Within ML-r2SCAN, hexagonal V4AlC3 (vanadium aluminum carbide) (P6_3/mmc) (remark: without LO-TO splitting) is found to have a highest zone-center phonon frequency of 727 cm⁻¹. tetragonal Rb3Cs3PoSeF16 (I-42m) was studied in ML-r2SCAN, where its shear modulus equals 7.6 GPa. Pb(111)/VC(001) was studied in ML-r2SCAN+rVV10 (remark: this method failed a lab check), where its work of separation equals 0.99 J/m². amorphous Si38P37Al25 oxide was studied in ML-r2SCAN+rVV10 (remark: a learned potential made the glass), where its density equals 2.37 g/cm³. Within ML-r2SCAN, tetragonal intermetallic Y2Pt9Sn (P4/mmm) is found to have a bulk modulus of 197 GPa. Mg3AlAs3 (Cm) was studied in ML-r2SCAN+rVV10, where its formation energy equals -0.66 eV per atom. The point defect Cr_{As} in tetragonal Ga2ZnSiAs4 (I-42m) was studied in ML-r2SCAN with HSE06 band edges (remark: further charges may be stable), where its transition level above valence band (0/-1) equals 0.81 eV. Within ML-r2SCAN, monoclinic MgSrGe2O6 (C2/c) (at 300 K) is found to have an isotopically pure lattice thermal conductivity of 5.3 W/(m K).